Calculated results with some random noise added

crystal & system & functional & association energy for La_Hf⁰ + W_Hf²⁺ → (La_Hf-W_Hf)²⁺ (positive = bound) [eV] \\
\hline
m-hafnium oxide & tungsten-lanthanum pair (W_Hf–La_Hf) & approximate HSE & 0.69 \\